Estimates, from a fitted model

For each compound: ML-estimated direct gap [eV]; ML-estimated bandgap [electron volts]
In2O3SeTl2 = 2.08 1.9
AgBiCs2F4I2 = 3.36 2.6
Pd3Rb2S4 = 1.94 1.7
GaOSe2Y = 2.46 2.3
Sn0.96In0.04S = 1.26 1.1
AgCl5Pt2 [I4/mcm] = 1.93 1.8
BiSCl0.86I0.14 = 2.02 1.8
Cs2AgBiBr0.5I5.5 = 1.94 1.9